Estimated by a model fitted to DFT

## C2/m NbAs2(001) on Fm-3m RbCl(110)
ML-r2SCAN+rVV10 results
remark: this method failed a lab check: work of separation
ideal work of separation (W_sep): 0.6 J/m2

## ZrSiS(001)/RbYS2(0001)
ML-r2SCAN+rVV10 results
remark: this method failed a lab check: work of separation
ideal work of separation (W_sep): 0.3 J/m2

## Pm-3m LuMg(100) on Pm-3m CoAl(100)
ML-r2SCAN+rVV10 results
ideal work of separation (W_sep): 4.4 J/m2

## KErTe2(0001)/InSe(0001) [P-6m2]
ML-r2SCAN+rVV10 results
ideal work of separation (W_sep): 0.2 J/m2

## C2/m TaAs2(20-1) on I-42m V3S(110)
ML-r2SCAN+rVV10 results
ideal work of separation (W_sep): 2.7 J/m2

## Ta2GaC(0001)/Zn2V2O7(110)
ML-r2SCAN+rVV10 results
remark: this method failed a lab check: work of separation
ideal work of separation (W_sep): 3 J/m2

## Pm-3m YPt3(100) on Cmcm AgCuS(110)
ML-r2SCAN+rVV10 results
remark: this method failed a lab check: work of separation
ideal work of separation (W_sep): 2.2 J/m2

## PdCu3(100)/LaOCl(001)
ML-r2SCAN+rVV10 results
remark: this method failed a lab check: work of separation
ideal work of separation (W_sep): 0.5 J/m2

## PbBr2(001)/SrCaGe(001)
ML-r2SCAN+rVV10 results
ideal work of separation (W_sep): 1.3 J/m2

## NbRh3(100)/LiGa(100)
ML-r2SCAN+rVV10 results
ideal work of separation (W_sep): 3.5 J/m2

## Ni(100)/PbF4(001)
ML-r2SCAN+rVV10 results
remark: this method failed a lab check: work of separation
ideal work of separation (W_sep): 2.6 J/m2

## TiB(101)/NbPd3(001)
ML-r2SCAN+rVV10 results
ideal work of separation (W_sep): 4.9 J/m2

## F-43m HfPdSn(110) on F-43m AlSb(110)
ML-r2SCAN+rVV10 results
ideal work of separation (W_sep): 2.3 J/m2

## Pb(111) on a tetragonal zirconia-type HfO2(001) substrate
ML-r2SCAN+rVV10 results
remark: this method failed a lab check: a work of adhesion's change between two substrates
separation work: 0.4 J/m2

## CoSi2(110)/LaPt2(110)
ML-r2SCAN+rVV10 results
ideal work of separation (W_sep): 3.2 J/m2

## AlGaAs2(100) [zincblende (110)]/ZnSnAs2(110)
ML-r2SCAN+rVV10 results
ideal work of separation (W_sep): 1.7 J/m2

## Ce(111) on a Sr-ended SrVO3(001) substrate
ML-r2SCAN+rVV10 results
remark: this method has passed no lab check, and failed one on pairs that react
separation work: 1.5 J/m2

## Ta2Se(001)/LaCuO2(11-20)
ML-r2SCAN+rVV10 results
remark: this method failed a lab check: work of separation
ideal work of separation (W_sep): 0.4 J/m2

## Ta5B6(010)/cubic C(111)
ML-r2SCAN+rVV10 results
remark: this method failed a lab check: work of separation
ideal work of separation (W_sep): 5.9 J/m2

## DyH2(111)/FeP2(010)
ML-r2SCAN+rVV10 results
remark: this method failed a lab check: work of separation
ideal work of separation (W_sep): 2 J/m2

## CuZn(110) on RuB2(210) (ruthenium diboride structure)
ML-r2SCAN+rVV10 results
remark: this method has passed no lab check, and failed one on pairs that react
separation work: 2.9 J/m2

## InAs(110)/Rb2Te(110)
ML-r2SCAN+rVV10 results
ideal work of separation (W_sep): 0.4 J/m2

## P63/mmc Ti2AlN(0001) on P63/mmc BN(0001)
ML-r2SCAN+rVV10 results
remark: this method failed a lab check: work of separation
ideal work of separation (W_sep): 0.9 J/m2

## YbHg(110)/Bi4Se3(0001)
ML-r2SCAN+rVV10 results
ideal work of separation (W_sep): 1.2 J/m2

## YNbO4(22-1)/GaP(111)B
ML-r2SCAN+rVV10 results
ideal work of separation (W_sep): 1 J/m2

## Ru2B3(10-10)/CuGaSe2(101)
ML-r2SCAN+rVV10 results
remark: this method failed a lab check: work of separation
ideal work of separation (W_sep): 2 J/m2

## Ti2O(10-10)/TaP(001)
ML-r2SCAN+rVV10 results
ideal work of separation (W_sep): 4.8 J/m2

## Ibam SiS2(110) on P4/nmm PrOCl(001)
ML-r2SCAN+rVV10 results
ideal work of separation (W_sep): 0.2 J/m2

## RbNdS2(10-14)/RbIO3(11-20)
ML-r2SCAN+rVV10 results
ideal work of separation (W_sep): 0.5 J/m2

## Ti3Al(10-10)/PbS(100)
ML-r2SCAN+rVV10 results
remark: this method failed a lab check: work of separation
ideal work of separation (W_sep): 2.7 J/m2

## Ni3Sn4(100)/La2O2S(01-11)
ML-r2SCAN+rVV10 results
remark: this method failed a lab check: work of separation
ideal work of separation (W_sep): 1.4 J/m2

## AgMg(110) on a SrHfO3(001) substrate
ML-r2SCAN+rVV10 results
remark: this method failed a lab check: a work of adhesion's change between two substrates
separation work: 1.3 J/m2